These calculated values have been blurred a little, so none is exact

Crystal, Symmetry, System, Method, Remark, Result
monoclinic HfO2, -, one La atom in place of a host Hf atom adjacent to Mg at a site normally held by Hf, approximate HSE06, the host may rearrange around La_Hf–Mg_Hf(-1), pair binding energy (La_Hf(-1) + Mg_Hf(0) → La_Hf–Mg_Hf(-1)) 1.23 eV
β-Ga2O3, -, Ca replacing a Ga atom paired with a Zn atom occupying a Ga site, approximate HSE06, -, pair binding energy for a Fermi level at mid-gap 0.04 eV
diamond cubic Si, Fd-3m, Au_Si-Cr_i pair, approximate HSE06, -, binding energy (attraction positive) for Au_Si(-1) + Cr_i(+1) → Au_Si–Cr_i(0) 1.24 eV
zircon (ZrSiO4), -, single F atom replacing O adjacent to the Y-on-Zr substitution, approximate HSE06, -, binding energy (Fermi level at mid-gap) 0.36 eV